{"compound": "CsAu5Ga8", "space_group": "P4/mmm", "system": "(100) surface", "method": "ML-r2SCAN", "vacuum work function [eV]": 3.7}
{"compound": "Cu2Si3AgP6Se2", "space_group": "P-1", "method": "ML-r2SCAN", "estimated electronic band gap [eV]": 0.9}